{"compound": "ScTiPt2 intermetallic", "space_group": "P2_12_12", "method": "ML-DFT (r2SCAN)", "predicted bandgap [eV]": 0.00}